Estimated by a model fitted to DFT

formula & functional & remark & work of separation W_sep [J/m²] \\
\hline
P-3m1 Co2AlSi2(11-20) on Immm LiC(101) & surrogate r²SCAN+rVV10 & this method failed a lab check: work of separation & 0.67 \\
BaO2 (001)/LiF (100) & surrogate r²SCAN+rVV10 & - & 0.37 \\
bcc W (100)/Zr5Te4 (110) & surrogate r²SCAN+rVV10 & - & 2.64 \\
Cr3C (011)/hexagonal Co (10-10) & surrogate r²SCAN+rVV10 & - & 5.07 \\
GdScO3 (100)/Rb2PtS2 (001) & surrogate r²SCAN+rVV10 & - & 0.3 \\
ThRh3 (111)/CaSe (100) & surrogate r²SCAN+rVV10 & this method failed a lab check: work of separation & 1.26 \\
CuAu (110)/CoB (001) & surrogate r²SCAN+rVV10 & - & 3.33 \\
Mo3Si (111)/ScVO4 (100) & surrogate r²SCAN+rVV10 & this method failed a lab check: work of separation & 1.76 \\
interface between Bi (0001) and anti-CdI2-structured Nb2C (01−12) & surrogate r²SCAN+rVV10 & this method has passed no lab check, and failed one on pairs that react & 1.89 \\
Im-3m Nb(100) on Pm-3m RbCaF3(110) & surrogate r²SCAN+rVV10 & this method failed a lab check: work of separation & 0.87 \\
AlTi4N3 (0001)/AgAlTe2 (110) & surrogate r²SCAN+rVV10 & this method failed a lab check: work of separation & 2.37 \\
As2S3 (010)/tetragonal BaTiO3 (100) & surrogate r²SCAN+rVV10 & - & 0.48 \\
FeNi (001)/BaNiF6 (10-10) & surrogate r²SCAN+rVV10 & this method failed a lab check: work of separation & 2.23 \\
TiN (100)/CaCN2 (11-20) & surrogate r²SCAN+rVV10 & this method failed a lab check: work of separation & 1.07 \\
Tm (10-11)/Mo2GaC (0001) & surrogate r²SCAN+rVV10 & - & 3.85 \\
Pnma Co2Si(001) on P4/mmm TaRu(101) & surrogate r²SCAN+rVV10 & - & 4.5 \\
Mg2Sn (111)/Sb2TeSe2 (0001) & surrogate r²SCAN+rVV10 & - & 0.47 \\
I-42m Zr3GeO8(101) on I41/amd ScVO4(100) & surrogate r²SCAN+rVV10 & - & 0.99 \\
HfC (100)/Zr3GeO8 (001) & surrogate r²SCAN+rVV10 & this method failed a lab check: work of separation & 1.84 \\
TbHg (111)/Ta (111) & surrogate r²SCAN+rVV10 & - & 3.19 \\
interface between Sb (0001) and matlockite-structured BiOCl (001) & surrogate r²SCAN+rVV10 & this method failed a lab check: a work of adhesion's change between two substrates & 0.26 \\
P6/mmm AlB2(0001) on P63/mmc MoSe2(0001) & surrogate r²SCAN+rVV10 & this method failed a lab check: work of separation & 0.38 \\
Ca2AsI (0001)/BaSi2O5 (100) & surrogate r²SCAN+rVV10 & - & 0.31 \\
TaB (010)/KH (110) & surrogate r²SCAN+rVV10 & this method failed a lab check: work of separation & 1.27 \\